ML estimates for known or invented materials (not calculations):

Within ML-r²SCAN, Ba2IrO4 [I4/mmm] is found to have a R(550 nm) of 17.3 %.
NiPd3Ag4 [I4/mmm] was studied in ML-r²SCAN, where its R(550 nm) equals 59.2 %.
Within ML-r²SCAN, SrPt$_{2}$SnAs [P4/nmm] is found to have a R(550 nm) of 52.2 %.
Within ML-r²SCAN, EuMg$_{4}$Al$_{15}$ [P4/mmm] is found to have a R(550 nm) of 81.0 %.
Ba2Hf4MgGa4Ni12 [P4/mmm] was studied in ML-r²SCAN, where its R(550 nm) equals 50.5 %.
Al5Y2As5 [C2/m] was studied in ML-r²SCAN, where its R(550 nm) equals 38.1 %.
Sr$_{6}$InCuPdPt$_{6}$ [Amm2] was studied in ML-r²SCAN, where its R(550 nm) equals 45.0 %.
Al$_{4}$Ga$_{3}$Ge [Pmmm] was studied in ML-r²SCAN, where its R(550 nm) equals 87.8 %.
Within ML-r²SCAN, LaYFeRh [F$\bar{4}$3m] is found to have a R(550 nm) of 52.5 %.
Within ML-r²SCAN, SrPt$_{3}$Ge [P3m1] is found to have a R(550 nm) of 54.9 %.
ScSiZrAg [P4mm] was studied in ML-r²SCAN, where its R(550 nm) equals 48.3 %.
SrLa$_{5}$ [Cm] was studied in ML-r²SCAN, where its R(550 nm) equals 68.0 %.